We used a machine-learned model to estimate what the named method would give for every value below; these are not calculations or measurements. Some random noise has been added.

Next is the Al_Si substitutional defect at the boundary between Si(001) and a film of a-ErLaO$_{3}$ (remark: an idealized interface; a learned potential made the glass), where estimated DFT (r2SCAN) puts the interface segregation energy (referenced to the dopant inside the semiconductor, negative if the best interface site attracts it) at about -0.50 eV.
Result for Hf (hcp) on Ge(001) with Ga substituting for Ge at the interface (remark: an idealized interface), estimated DFT (r2SCAN) level, dopant segregation energy (positive if the dopant prefers the semiconductor interior to every interface site): -0.7 eV.
If you need the relaxed separation work for a film of Al$_{3}$Sc(111) on rock salt-type ZrC(001) with F impurities at 6.8e14 cm⁻² at the interface (remark: this method has passed no lab check, and failed one on pairs that react), estimated r2SCAN+rVV10 gives about 1.4 J m-2.
The estimated r2SCAN+rVV10 result for the relaxed separation work of the Ag(111)/MnP-type NiGe(111) junction incorporating F at an areal density of 8.6 nm^-2 (remark: this method has passed no lab check, and failed one on pairs that react) is 0.9 J m-2.
Within estimated DFT (r2SCAN), the interfacial work of separation for the Cu(111)/Ta-terminated TaN(0001) (tungsten carbide type) interface after the addition of a sheet density of 1.2e15 Zr atoms per cm² (remark: not checked against measurements) comes to 3.2 J m-2.
According to estimated hybrid DFT (HSE06), the association energy for neutral defects (positive = bound) for the ruthenium-molybdenum pair (Ru_i–Mo_Si) in Si equals 1.99 eV.
Within the estimated hybrid DFT (HSE06) approximation, the Eb (> 0 is attractive) for neutral pair from neutral constituents for the Fe–Bi complex (Fe_i–Bi_O) in fluorite ceria takes the value 1.5 eV.
The value we adopt for the estimated DFT (r2SCAN) segregation energy (energy change on moving the dopant from inside the semiconductor to its most stable interface site) of Ga substituting for Si at the a-Y$_{0.6}$B$_{0.4}$O$_{1.5}$/Si(001) interface (remark: an idealized interface; a learned potential made the glass) is -0.3 eV.
We report the estimated r2SCAN+rVV10 film-substrate work of separation (including relaxation, with the impurity remaining on the surface where it is more stable) for Nb(110) deposited over 8.4 Zr atoms per square nanometre on TiO2-terminated cubic perovskite-type BaTiO$_{3}$(001) (remark: this method failed a lab check: a work of adhesion's change between two substrates) as about 3.16 J m-2.
In this work, the segregation energy for substitutional Be at the junction of VPt and SiGe(110) (remark: an idealized interface) at the estimated DFT (r2SCAN) level is about -1.29 eV.
The table lists the estimated hybrid DFT (HSE06) association energy (neutral defects, positive means attraction) for the Si-P pair (Si_Al–P_O) in corundum (Al2O3) as about 5.3 eV.
We consider the W(110)/C-terminated ζ-Fe2N-type W$_{2}$C(110) interface after the addition of N at an areal density of 9.4 nm^-2 (remark: not checked against measurements), for which the estimated DFT (r2SCAN) work of separation (relaxed separated slabs minus the joined interface, per unit area, with the impurity on its preferred side) is 2.0 J m-2.
In the case of one Al atom in an interstitial position added to a cluster of three P substituted next to a vacancy in diamond cubic elemental silicon (No. 227), the interstitial detachment energy (cost of moving the added interstitial far from the cluster, all species neutral) from estimated hybrid DFT (HSE06) is 4.8 eV.
Applied to the Sn(100)-on-caesium chloride-type RuSi(110) interface carrying Si at a dose of 7.0e14 cm^-2 (remark: not checked against measurements), estimated DFT (r2SCAN) gives the relaxed separation energy per unit area as 1.2 J m-2.
Method: estimated hybrid DFT (HSE06); property: E<sub>b</sub> (positive if bound) for neutral pair from neutral constituents; structure: the In<sub>Ge</sub>-H<sub>i</sub> complex in Ge (germanium); value: about 1.20 eV.
As for In substituting for Si at the boundary between Si(001) and a film of LaZn$_{4}$ (relaxed from COD 2018489) (remark: an idealized interface), the interfacial segregation energy with estimated DFT (r2SCAN) comes out at -1.8 eV.
